This document contains no calculations or measurements, only machine-learned estimates of what each named method would give. Some random noise has been added.

For reference, the ML-predicted HSE06 hybrid DFT binding energy (positive if they attract) (between neutral defects) for a Ti vacancy next to a Li interstitial defect (V_{Ti}–Li_{i}) in anatase (TiO2) is about 4.32 eV.
The ML-predicted HSE06 hybrid DFT functional places the association energy (> 0 is attractive) for neutral pair from neutral constituents for the complex formed by Re replacing Ga and vanadium replacing Ga in CuAu-type InGaAs2 (compositionally ordered alloy) at about 0.5 eV.
Result for a pair made of a Mn interstitial defect and a vanadium interstitial defect in molybdenite (MoS2) (P6_3/mmc), ML-predicted HSE06 hybrid DFT level, binding energy E_b (positive means attraction) for neutral pair from neutral constituents: 2.03 eV.
ML-predicted HSE06 hybrid DFT E_bind (neutral defects, positive means attraction) for a complex of a silver-on-zinc substitution and a titanium interstitial defect in ZnSe (zinc monoselenide): about 3.1 eV.
Estimated E<sub>bind</sub> for neutral defects (positive means attraction) for the Cl<sub>As</sub>–Pd<sub>i</sub> pair in zinc-blende AlAs (ML-predicted HSE06 hybrid DFT): 1.0 eV.
The ML-predicted HSE06 hybrid DFT number for the association energy (neutral defects, positive = bound) of the Cu_C–Ca_C pair in carbon (No. 227) is 2.5 eV.
In ML-predicted HSE06 hybrid DFT, the neutral-state binding energy associated with the nearest-neighbour configuration of one tin atom in place of a host Te atom and an extra zirconium atom on the monolayer in single-layer MoTe<sub>2</sub> is -0.53 eV.
The ML-predicted HSE06 hybrid DFT functional places the complex binding energy (neutral pair from neutral constituents, isolated defects minus complex) for the H–F complex (H_O–Fᵢ) in hafnon (HfSiO₄) at about 2.8 eV.
Checked the ML-predicted HSE06 hybrid DFT binding energy of the complex (neutral defects, positive = bound) for a Li-on-Sn substitution adjacent to a Nb-on-Sn substitution in α-tin monoxide (P4/nmm, no. 129) and got 1.1 eV.
Question: For a complex of a bismuth dopant on an yttrium site and a carbon interstitial defect in C-type Y$_2$O$_3$, what is the binding energy (positive if they attract) (between neutral defects) in ML-predicted HSE06 hybrid DFT? Answer: 3.1 eV.
Next is the Znᵢ-Sb_Ga complex in GaN, where ML-predicted HSE06 hybrid DFT puts the binding energy (positive if they attract) (between neutral defects) at about 0.1 eV.
We consider Sb on Al's site next to interstitial B in rhombohedral LaAlO3 (R-3c), for which the ML-predicted HSE06 hybrid DFT Eb (neutral pair from neutral constituents, positive = bound) is 0.6 eV.
For the nickel-hydrogen pair (Ni$_{\mathrm{La}}$–H$_{\mathrm{O}}$) in rhombohedral lanthanum aluminate (R-3c, #167), we find the ML-predicted HSE06 hybrid DFT binding energy (positive if they attract) (between neutral defects) to be 0.8 eV.
Going by ML-predicted HSE06 hybrid DFT, the pair binding energy for neutral pair from neutral constituents (> 0 is attractive) for the boron vacancy adjacent to zinc at the boron position in h-boron nitride (P63/mmc, no. 194) should be 3.56 eV.
We consider the first-neighbour pair formed by an extra iron atom on the monolayer and substitutional calcium on the Mo site in single-layer MoSe<sub>2</sub> (remark: all defects neutral), for which the ML-predicted HSE06 hybrid DFT pairwise binding energy is about 1.8 eV.
